Estimates, from a fitted model

# ML-estimated band gap [eV]; ML-estimated enthalpy of formation [eV/at.]; ML-estimated total thermal conductivity [W/(m K)]
Ag0.2Li1.8Se3Sn 1.71 -0.85 1.20
In0.18Ga0.82N 2.68 -0.59 28.4
lithium cadmium arsenide LiCdAs 0.60 -0.55 4.37
TmZnAsO 1.81 -2.00 2.82
PrSbO₄ 3.75 -2.65 4.51
Sc₀.₁Y₀.₉O₁.₄H₀.₂ 5.01 -3.62 2.75
Sm₃AlAs₂Se₃S₆ 1.76 -1.41 0.74
EuAg₂GeSe₄ 1.76 -0.79 0.56
Yb0.98Pr0.02PO4 4.37 -3.27 5.1
zinc molybdenum titanium oxide Zn₂Mo₂.₉₁Ti₀.₀₉O₈ (P6₃mc, #186) 1.70 -1.98 4.22
Rb2Mg2S2.85Se0.15O12 7.12 -2.15 1.60
PrAsS₄ 2.38 -1.06 1.52
scandium vanadium copper telluride Sc₀.₀₃V₀.₉₇Cu₃Te₄ 0.68 -0.29 2.85
AgGaGe₀.₃Si₀.₇Te₄ 1.17 -0.25 0.92
Lu0.11Er0.89VO4 3.72 -3.19 6.8
Sr(HO)₂ 6.17 -2.01 8.1
Ba₂Si₀.₅Ge₀.₅Se₄ 2.34 -1.61 0.70
holmium manganese vanadium oxide HoMnVO₅ 1.83 -2.89 2.47
Nd₀.₆In₀.₄Al₃Pb₂O₈ 4.05 -2.65 1.96
Mn2WSeO7 3.27 -1.83 1.56
KTi0.99V0.01AsO5 3.14 -2.37 2.31
MnGeS₃ 2.34 -0.71 2.75
cesium lead tin iodide CsPb₀.₆₈Sn₀.₃₂I₃ 1.40 -1.06 0.260
barium zirconium iron oxide BaZr₀.₇Fe₀.₃O₃ 2.56 -3.27 2.92
magnesium cadmium selenide Mg₀.₄₅Cd₀.₅₅Se 2.74 -1.05 3.23
Zn₀.₂₅₂Cd₀.₇₅Te₀.₉₇Sb₀.₀₂₈ (F4̄3m, #216) 1.58 -0.50 2.42
Sn₀.₀₅TePb₀.₉₅ 0.25 -0.36 1.80
KCu6CeGe4S13 1.92 -0.72 0.95
Li₃SrMn₀.₉₆Zr₀.₀₄N₃ 1.12 -0.74 3.59
InSb₀.₅₃As₀.₄₇ 0.12 -0.20 7.8
Eu₂MnSi₂S₆O (P4̄2₁m, #113) 2.57 -1.72 1.41
titanium platinum oxide TiPt₂O₆ 1.80 -1.47 16.1